Learned estimates of DFT results for real and hypothetical materials (not simulated directly)

* Ca2ScTa3Al6 (#31): ML-r2SCAN reflectance (450 nm) 51.0 %
* MgNb3S6 (#182): ML-r2SCAN reflectance (450 nm) 38.0 %
* YAg4P3 (#123): ML-r2SCAN reflectance (450 nm) 42.1 %
* Ca2MgCu3 (Cm): ML-r2SCAN reflectance (450 nm) 66.0 %
* Ge2Ag4GaSn3 (#115): ML-r2SCAN reflectance (450 nm) 68.5 %
* Nb6Si2P (#189): ML-r2SCAN reflectance (450 nm) 51.5 %
* AgNb2Te4 (#6): ML-r²SCAN+rVV10 reflectance (450 nm) 39.9 %
* Sc2GeSe (#63): ML-r2SCAN reflectance (450 nm) 36.1 %
* YSc2Cu6 (P6/mmm): ML-r2SCAN reflectance (450 nm) 44.8 %
* Ba2NbCu3Bi4 (#115): ML-r²SCAN+rVV10 reflectance (450 nm) 44.7 %
* Nb4WSnB2 (#187): ML-r2SCAN reflectance (450 nm) 49.6 %
* MgMn2Al (Fm-3m): ML-r2SCAN reflectance (450 nm) 44.6 %
* GdAgSr (P-62m): ML-r2SCAN reflectance (450 nm) 47.4 %
* BaNiMn3 (Cmcm): ML-r2SCAN reflectance (450 nm) 47.3 %
* TaB2 (#191): ML-r2SCAN reflectance (450 nm) 66.2 %
* BaYPt2Rh (#123): ML-r2SCAN reflectance (450 nm) 46.4 %
* In3Ga12Sn (#123): ML-r2SCAN reflectance (450 nm) 89.6 %
* Na12HfZr3Sn3Au2 (P-6): ML-r2SCAN reflectance (450 nm) 48.8 %
* La6YMg2Al12Ag6Sn3 (#166): ML-r2SCAN reflectance (450 nm) 56.3 %
* OSc4Pt5 (P4/mmm): ML-r2SCAN reflectance (450 nm) 29.7 %
* Ru2Ni3Pd3 (#47): ML-r2SCAN reflectance (450 nm) 69.1 %
* La2W3Co (R-3m): ML-r2SCAN reflectance (450 nm) 57.4 %
* VCrRuZn (F-43m): ML-r2SCAN reflectance (450 nm) 59.6 %
* Pd6Pt2Cu (#12): ML-r2SCAN reflectance (450 nm) 66.7 %